Surrogate-model predictions for possibly hypothetical materials (not simulated directly).

When La on K's site in K2TiO3 in Cmcm (in the growth that favours it most) is calculated with ML-r2SCAN with HSE06 band edges (remark: further charges may be stable), the midgap formation energy is -1.78 eV.